Estimates from a network trained on simulations for materials that may not exist (not simulated directly).

| Crystal | Space group | System | Functional | Remark | Result |
|---|---|---|---|---|---|
| Nb8N7 | P4332 | - | ML-PBEsol | - | ΔEf -1.27 eV atom⁻¹ |
| K(110)/OsO2(110) stack | - | - | ML-r2SCAN+rVV10 | this method failed a lab check | ideal work of separation 1.88 J m-2 |
| Ba3BO7 (11-20) | P-3 | from the bulk band edges | ML-r2SCAN | - | valence band maximum below the vacuum level 3.60 eV |
| SrGeO3–BiIn0.25Sc0.75O3 heterointerface on a (001) KTaO3 substrate | - | - | an ML model of a dielectric-dependent hybrid+SOC | this method failed a lab check | band offset VBM(SrGeO3) − VBM(BiSc0.75In0.25O3) -0.79 eV |
| amorphous Sb97Ti3 oxynitride with 29% N | - | - | ML-r2SCAN | a learned potential made the glass | E_form -1.25 eV atom⁻¹ |
| Sr2V2O7 | C2/m | W on V's site | ML-r2SCAN with HSE06 band edges | further charges may be stable | transition level ε(1+/0) measured from the VBM 3.78 eV |
| a-Si0.65Sc0.21Mg0.14O0.99N0.51 | - | - | ML-HSE06 | a learned potential made the glass | estimated Eg (with band tails) 4.26 eV |
| YAuSb | Pnma | - | ML-r2SCAN | - | intraband plasma frequency 2.76 eV |
| MgV4O10 (11-1) | P21/m | from the bulk band edges | ML-HSE06 | - | valence band maximum below the vacuum level 7.94 eV |
| Th3AlCu19Ni | Pnma | - | ML-r2SCAN | - | intraband plasma frequency 2.89 eV |
| SrCaSi(001) covered by SrBi2Ta2O9(110) | - | - | ML-r2SCAN+rVV10 | this method failed a lab check | ideal work of separation 2.06 J m-2 |
| Ca4Au5Si3 | Cm | (10-1) surface | ML-r2SCAN | - | electron work function 3.31 eV |
| Ba3AgZn3 (20-1) | C2/m | - | an ML model of the study of adsorption in HSE06+D4 (starting from r2SCAN's structures) | - | E_ads(O) from HSE06+D4 -1.88 eV |
| SrGa5Sn6O3 | P1 | - | ML-r2SCAN | - | bulk modulus K 44.4 GPa |
| PdBi2/3C-SiC(001) interface | - | - | ML-r2SCAN | - | specific interface energy γi 1.47 J m-2 |
| a-MgO–CaO–B2O3 (52.9 mol% MgO, 32.2 mol% CaO, 14.9 mol% B2O3) | - | - | ML-r2SCAN with HSE06's shift | a learned potential made the glass; this method failed a lab check | estimated E_Tauc 5.28 eV |